Machine-learning estimates, not calculations

With ML-HSE06, we obtain for the Li_i defect and a single Ba atom replacing Ga side by side in wurtzite GaN in P63mc an energy gain upon Ba_Ga(0) + Li_i(+1) → Ba_Ga–Li_i(+1) of 0.47 eV. Calculations on the first-neighbour pair formed by one Ag atom in place of a host Y atom and the H interstitial in bixbyite Y2O3 with estimated HSE06 yield a reaction energy gain for Ag_Y(-2) + H_i(+1) → Ag_Y–H_i(-1) of 1.17 eV. Calculations on a complex of the K interstitial and Mg occupying one Si site at nearest-neighbour separation in beta-Si3N4 with ML-predicted HSE06 yield a reaction energy gain for Mg_Si(-2) + K_i(+1) → Mg_Si–K_i(-1) of 1.59 eV. With ML-estimated HSE06, we obtain for Mn on Hf's site next to Sr on Hf's site in monoclinic HfO2 a pair binding energy (Mn_Hf(-2) + Sr_Hf(-2) → Mn_Hf–Sr_Hf(-4)) of -0.69 eV. With surrogate HSE06, we obtain for a nearest-neighbor pair of nitrogen replacing an oxygen atom and substitutional silver on the gallium sublattice in beta-Ga2O3 a binding energy evaluated at the conduction band's bottom of -1.08 eV. Calculations on the 1NN complex of the O vacancy with one Na atom in place of a host Si atom in α-quartz SiO2 in P3221 with ML-estimated HSE06 yield a complex binding energy, Na_Si(-1) + v_O(+2) → Na_Si–v_O(+1) of 5.67 eV. With ML-estimated HSE06, we obtain for one W atom in place of a host Mo atom and the Cl_i defect side by side in 2H-MoS2 a binding energy (positive if they attract) (W_Mo(0) + Cl_i(-1) → W_Mo–Cl_i(-1)) of 0.15 eV. Calculations on the Li_i-Na_i pair in 4H-SiC with ML-estimated HSE06 yield a binding energy with the Fermi level at mid-gap of -0.16 eV. Calculations on a complex of an O atom occupying a C site and interstitial N in C in Fd-3m with ML-estimated HSE06 yield a charge-neutral pair binding energy of 4.41 eV. Calculations on one C atom in an interstitial position adjacent to substitutional P on the Ti site in tetragonal SrTiO3 with ML-estimated HSE06 yield a binding energy in the neutral charge state of 0.89 eV. With ML-estimated HSE06, we obtain for niobium on the zinc site paired with a V_Zn vacancy in wurtzite ZnO a binding energy when E_F lies at the conduction band's bottom of 1.83 eV. Calculations on the Cr_Ge-Sn_Ge complex in germanium with surrogate HSE06 yield a binding energy of the complex formed via Cr_Ge(0) + Sn_Ge(0) → Cr_Ge–Sn_Ge(0) of 0.01 eV. Calculations on a substitutional vanadium atom adjacent to a Mn interstitial defect in c-elemental silicon with surrogate HSE06 hybrid DFT yield a binding energy (positive if they attract) (vanadium_Si(0) + Mn_i(+1) → vanadium_Si–Mn_i(+1)) of 1.16 eV. With ML-predicted HSE06, we obtain for a nearest-neighbor pair of an extra, interstitial C atom and N at an O site in θ-Al2O3 a binding energy evaluated at the conduction band's bottom of -0.83 eV. Calculations on a nearest-neighbor pair of a vacant N site and a Fe_Al substitution in 2H-AlN with ML-HSE06 yield a binding energy of the pair in charge state +3 of 0.33 eV. Calculations on Ta at a site normally held by Ce adjacent to F occupying one O site in ceria (CeO2) in Fm-3m with ML-HSE06 yield a complex binding energy for total charge +2 of 0.12 eV. Calculations on the Ga_W-Cl_i pair in tungstenite (WS2) in P63/mmc with ML-estimated HSE06 yield a pair binding energy (Ga_W(-2) + Cl_i(+1) → Ga_W–Cl_i(-1)) of 1.65 eV. With ML-HSE06, we obtain for La at a Sn site beside In substituting for Sn in rutile SnO2 a neutral-state association energy of 0.77 eV. Calculations on one Ta atom in place of a host Si atom as a nearest neighbour of As substituting for O in orthorhombic Si2N2O with estimated HSE06 yield a binding energy with the Fermi level at mid-gap of 1.68 eV. With surrogate HSE06, we obtain for a complex of a phosphorus atom occupying a silicon site and tantalum on the silicon site in zircon-type HfSiO4 a charge-neutral pair binding energy of 2.01 eV. Calculations on B at a site normally held by Si adjacent to one P atom in place of a host Ge atom in zinc-blende SiGe in F-43m (an ordered alloy) with ML-predicted HSE06 yield a binding energy, neutral complex from neutral partners of 1.4 eV. With ML-predicted HSE06, we obtain for a complex of antimony replacing a zinc atom and a nickel interstitial in zinc-blende ZnTe a binding energy (positive if they attract) (Sb_Zn(+1) + Ni_i(0) → Sb_Zn–Ni_i(+1)) of 0.24 eV. With ML-predicted HSE06, we obtain for O at a site normally held by As with substitutional Mo on the Ga site as its nearest neighbour in zinc-blende GaAs a pair binding energy (Mo_Ga(0) + O_As(-1) → Mo_Ga–O_As(-1)) of 0.92 eV. Calculations on a complex of one Zr atom in place of a host O atom and K occupying one Zr site at nearest-neighbour separation in monoclinic ZrO2 with surrogate HSE06 yield a binding energy (positive if they attract) (K_Zr(-3) + Zr_O(+4) → K_Zr–Zr_O(+1)) of 3.76 eV. With ML-predicted HSE06, we obtain for Cl at a site normally held by S as a nearest neighbour of Ti occupying one Zn site in zinc-blende ZnS a complex binding energy with E_F at mid-gap of -0.03 eV. Calculations on arsenic replacing an oxygen atom paired with germanium on the hafnium site in HfZrO4 in Pc (an ordered alloy) with ML-predicted HSE06 yield a binding energy (positive if they attract) (Fermi level at mid-gap) of 1.32 eV. With estimated HSE06, we obtain for the Al_La-Co_i complex in hexagonal La2O3 a complex binding energy, Al_La(0) + Co_i(-1) → Al_La–Co_i(-1) of 0.77 eV. With surrogate HSE06, we obtain for the nearest-neighbour configuration of one Nb atom in place of a host B atom and the B_N substitutional defect in bulk hexagonal BN an equilibrium binding energy at the conduction band's bottom of 1.42 eV. Calculations on Si on Al's site next to Zn on Al's site in rhombohedral LaAlO3 with estimated HSE06 yield an energy released by the reaction Si_Al(+1) + Zn_Al(-1) → Si_Al–Zn_Al(0) of 0.29 eV. With ML-estimated HSE06, we obtain for the nearest-neighbour pair of the Ni interstitial and one Cu atom in place of a host Ti atom in rutile (TiO2) a binding energy (positive if they attract) (Cu_Ti(-2) + Ni_i(+1) → Cu_Ti–Ni_i(-1)) of 0.85 eV. With ML-predicted HSE06, we obtain for the Sc_Zn-V_Zn pair in crystalline InGaZnO4, with Ga and Zn ordered in rows an energy released by the reaction Sc_Zn(+1) + v_Zn(0) → Sc_Zn–v_Zn(+1) of 0.3 eV. Calculations on As on Sn's site next to P on Sn's site in litharge-type SnO with ML-estimated HSE06 yield a E_B (neutral) of 0.73 eV.